Surrogate-model predictions

Within ML-predicted r2SCAN+rVV10, Be2C(111) covered by InS(010) is found to have a work of separation of 0.63 J/m².
CoF2(110) covered by NaBr(100) was studied in ML-predicted r2SCAN+rVV10, where its work of separation equals 0.5 J/m².